amorphous 68SiO2-19MgO-13TiO2 (mol%) by an ML model of a learned potential => dens. 2.44 g/cc
amorphous Ta70Si30 oxide by an ML model of a learned potential => dens. 5.29 g/cc
a-Si27As6Te52Se15 by an ML model of a learned potential => dens. 4.17 g/cc
amorphous S16Sb19Te65 by an ML model of a learned potential => dens. 5.58 g/cc
amorphous Ge20Te70Se10 by an ML model of a learned potential => dens. 5.22 g/cc
a-Si0.62Al0.38O1.061N0.499 by an ML model of a learned potential => dens. 2.72 g/cc
a-Si0.69Sc0.31O1.123N0.481 by an ML model of a learned potential => dens. 2.92 g/cc
amorphous 28.2Ta2O5-21Al2O3-38.7SiO2-12.1Sc2O3 (mol%) by an ML model of a learned potential => dens. 4.64 g/cc
a-Sb29As71 by an ML model of a learned potential => dens. 5.27 g/cc
a-Ge25Si26Se29S20 by an ML model of a learned potential => dens. 3.24 g/cc
amorphous Ge23Sb16S31Se30 by an ML model of a learned potential => dens. 3.98 g/cc
amorphous As17Al8Sb5S58Se12 by an ML model of a learned potential => dens. 3.07 g/cc